ML estimates for real and hypothetical materials:

CaSnO3/YSc0.25In0.75O3 heterojunction grown on SrTiO3(001)
functional: an ML model of a dielectric-dependent hybrid+SOC
remark: this method failed a lab check
valence band lineup (CaSnO3 measured from YSc0.25In0.75O3): -0.96 eV

CaPr4CdNi2O12 (space group No. 2)
functional: ML-r2SCAN
formation energy per atom: -2.57 eV/atom

ZrPd6Ge (space group No. 225), (210) slab
functional: ML-r2SCAN
E_surf: 1.67 J m⁻²

Y2Mn4Zn3C3 (space group No. 25)
functional: ML-r2SCAN
ωp: 1.85 eV

NaNbO3 (sodium niobate) (space group No. 1)
functional: ML-HSE06
predicted band gap Eg: 3.98 eV

face-centered cubic platinum, dilute S impurity
functional: ML-r2SCAN
impurity solution energy relative to its pure element: 1.76 eV

Cs15Ca3Tl3AsCl21 (space group C2/m)
functional: ML-r²SCAN+rVV10
electron effective mass m*: 1.93 m0

Cs2Pb2IF5 (space group No. 38)
functional: ML-r²SCAN+rVV10
mh: 0.53 m0